The following values are all machine-learning estimates of the named functional's results, rather than calculations or measurements. Some random noise has been added.

In this work, the pairwise binding energy for the first-neighbour pair formed by the Mo_Al substitutional defect and substitutional P on the Al site in Al2O3 (C2/m) (remark: all defects neutral) at the ML-HSE06 level is about 0.0 eV.
The ML-r2SCAN number for the energy of segregation (dopant at the optimal interface site minus dopant in the semiconductor) of Ge on a host lattice site at the interface of Si(110) with an overlayer of NbIr (remark: an idealized interface) is 0.04 eV.
System: P substituting for Hf as a nearest neighbour of interstitial vanadium in polar orthorhombic HfO2 (remark: all defects neutral); functional: ML-HSE06; binding energy: 3.7 eV.
[ML-HSE06] The neutral-interstitial binding energy for the dopant-decorated vacancy Sb2V in Ge (Fd-3m) with a single Al interstitial attached is 4.1 eV.
